Surrogate-model predictions

| formula | functional | remark | work of separation [J/m²] |
|---|---|---|---|
| orthorhombic Cs2S3 (110)/tetragonal TlInSe2 (100) junction | ML-estimated r2SCAN+rVV10 | - | 0.34 |
| AgMg (110)/B-terminated aluminium diboride-structured AlB2 (0001) | ML-estimated r2SCAN+rVV10 | this method has passed no lab check, and failed one on pairs that react | 2.43 |
| cubic VN (100)/L-Mg2NF (001) junction | ML-estimated r2SCAN+rVV10 | this method failed a lab check: work of separation | 2.37 |
| Pm-3m PdCu3(100) on I4/mmm NbGa3(001) | ML-estimated r2SCAN+rVV10 | - | 4.08 |
| Pbcn CaB2O4(001) on P63mc ZnS(10-10) [4H polytype] | ML-estimated r2SCAN+rVV10 | - | 0.41 |
| hexagonal La (0001)/hexagonal CrSb (10-10) junction | ML-estimated r2SCAN+rVV10 | - | 2.3 |
| cubic Ir (111)/pyrite-type PdSb2 (111) junction | ML-estimated r2SCAN+rVV10 | - | 2.91 |
| Ccce AuSn4(001) on P3121 GeO2(10-10) | ML-estimated r2SCAN+rVV10 | this method failed a lab check: work of separation | 1.72 |
| perovskite Ti3AlN (100)/cubic Si (100) junction | ML-estimated r2SCAN+rVV10 | this method failed a lab check: work of separation | 2.48 |
| hexagonal NbSi2 (0001)/fcc Au (110) junction | ML-estimated r2SCAN+rVV10 | - | 2.79 |
| La(111) on PdCoO2(01−12) (delafossite structure) | ML-estimated r2SCAN+rVV10 | this method has passed no lab check, and failed one on pairs that react | 3.29 |
| F-43m TiNiSn(110) on Fm-3m PbSe(100) | ML-estimated r2SCAN+rVV10 | - | 1.64 |
| tetragonal HfO2 (001)/cubic CsPbCl3 (100) junction | ML-estimated r2SCAN+rVV10 | - | 0.45 |
| fcc Cu (110)/cubic CoAl (110) junction | ML-estimated r2SCAN+rVV10 | - | 3.5 |
| rhombohedral TlErS2 (0001)/trigonal Sm2O2S (0001) junction | ML-estimated r2SCAN+rVV10 | - | 0.23 |
| Pm-3m Ti3InN(111) on Fd-3m LuIr2(111) | ML-estimated r2SCAN+rVV10 | - | 5.1 |
| pyroxene-type BiGaO3 (001)/cubic MnS (100) junction | ML-estimated r2SCAN+rVV10 | - | 0.97 |
| P21/m Ta2Se3(10-1) on Pn-3m Cu2O(110) | ML-estimated r2SCAN+rVV10 | this method failed a lab check: work of separation | 0.88 |
| tetragonal Nb5Se4 (110)/L21 Co2FeAl (111) junction | ML-estimated r2SCAN+rVV10 | - | 2.25 |
| NaCl-type ThSe (100)/trigonal BaZnO2 (01-12) junction | ML-estimated r2SCAN+rVV10 | this method failed a lab check: work of separation | 1.66 |
| P63/mmc Ru(10-11) on P63/mmc BN(0001) | ML-estimated r2SCAN+rVV10 | this method failed a lab check: work of separation | 0.55 |
| Pnma CuSbS2(001) on Fddd RuGa2(010) | ML-estimated r2SCAN+rVV10 | - | 1.36 |
| 413 MAX phase AlTi4N3 (0001)/trigonal GeO2 (10-11) junction | ML-estimated r2SCAN+rVV10 | this method failed a lab check: work of separation | 3.45 |
| I-42m V3S(110) on I-43m Pd16S7(110) | ML-estimated r2SCAN+rVV10 | - | 3.09 |
| Pm-3n Nb3Au(100) on P4132 Nb3Al2C(100) | ML-estimated r2SCAN+rVV10 | - | 4.61 |
| trigonal Sm2O2S (0001)/cubic KZnF3 (100) junction | ML-estimated r2SCAN+rVV10 | - | 1.22 |
| Cmcm CrB(010) on Pm-3m CoGa(110) | ML-estimated r2SCAN+rVV10 | - | 4.09 |
| trigonal Sb2Te (0001)/trigonal Li2CeN2 (0001) junction | ML-estimated r2SCAN+rVV10 | this method failed a lab check: work of separation | 0.46 |
| Fm-3m VN(100) on Fm-3m Co2MnAl(100) | ML-estimated r2SCAN+rVV10 | - | 4.4 |
| Pm-3m PdCu3(111) on Cmcm YSi(010) | ML-estimated r2SCAN+rVV10 | - | 2.87 |
| Fm-3m Cu(110) on Pa-3 ZnSe2(110) | ML-estimated r2SCAN+rVV10 | this method failed a lab check: work of separation | 1.93 |
| Fddd TiGe2(111) on Pnma InSbS3(001) | ML-estimated r2SCAN+rVV10 | this method failed a lab check: work of separation | 0.53 |